Values estimated by a neural network:

crystal  space group  theory  remark  result
amorphous YSiAlScOx (Y:Si:Al:Sc = 47:39:8:6)  -  ML-DFT-r2SCAN  a learned potential made the glass  formation energy -3.4 eV/atom
CuBe2BS4  P-1  ML-r2SCAN+rVV10  -  electron effective mass 0.6 electron masses